At the ML-r2SCAN+rVV10 level, a neutral antimony monovacancy in AlIn7Sb8 [No. 216] (at the Sb-rich extreme) shows an E_form of 2.67 eV.

At the ML-r²SCAN level, amorphous Nb0.58Si0.37La0.05O2.265 (remark: a learned potential made the glass) shows a static k value of 12.7.

At the ML-r2SCAN+rVV10 level, BiSn2SbO5 [No. 15] shows an estimated VBM–CBM gap of 1.36 eV.

At the ML-r²SCAN level, Sc3SbTe [C2/c] shows a compression modulus of 66 GPa.